Estimated by a model fitted to DFT

hexagonal PtSb(10-10)/cubic VTc(111) interface by estimated r2SCAN+rVV10 -> interfacial work of separation 3.14 J m⁻²
Pm-3m MgAg(100) on Fm-3m InTe(100) by estimated r2SCAN+rVV10 -> interfacial work of separation 1.18 J m⁻²